Surrogate-model predictions

ML-predicted r²SCAN+rVV10 predicts that a tetragonal Ta2B(101)/cubic ZrRh3(100) stack has a work of separation of 5.39 J/m².
ML-predicted r²SCAN+rVV10 gives I4/mmm WSi2(110) on P212121 BaGeO3(001) (remark: this method failed a lab check: work of separation) a work of separation of 0.91 J/m².
ML-predicted r²SCAN+rVV10 predicts that an orthorhombic SrH2(001)/hexagonal InN(11-20) stack has a work of separation of 1.24 J/m².
ML-predicted r²SCAN+rVV10 predicts that Al(111) on HfGeO4(112) (scheelite structure) (remark: this method failed a lab check: a work of adhesion's change between two substrates) has a work of separation of 2.03 J/m².
ML-predicted r²SCAN+rVV10 gives I4/mmm In(001) on Fm-3m LiBr(100) (remark: this method failed a lab check: work of separation) a work of separation of 0.28 J/m².
ML-predicted r²SCAN+rVV10 predicts that a CsCl-type TbMg(110)/cubic RbBr(100) stack (remark: this method failed a lab check: work of separation) has a work of separation of 0.31 J/m².
ML-predicted r²SCAN+rVV10 gives P63/mmc Tm(0001) on Fm-3m SnTe(110) (remark: this method failed a lab check: work of separation) a work of separation of 2.18 J/m².
ML-predicted r²SCAN+rVV10 gives CuPd(110) on PbWO4(001) (scheelite structure) (remark: this method failed a lab check: a work of adhesion's change between two substrates) a work of separation of 0.9 J/m².